rhombohedral Ga3RuCo2 (#166) by ML-DFT (r2SCAN) => longitudinal wave speed c_L 5.72 km s⁻¹
orthorhombic Mg5Rb2As4 (#63) by ML-r2SCAN shifted to the HSE06 gap => direct-transition absorption onset at α = 10 × 10⁴ cm⁻¹ 2.93 eV
triclinic Cr2VRbCs2Cl12 (#2) by ML-r2SCAN+U => A^U 0.75
tetragonal Fe4Be17Mn2ThB4 (#85) by ML-DFT (r2SCAN) => T_Debye 813 K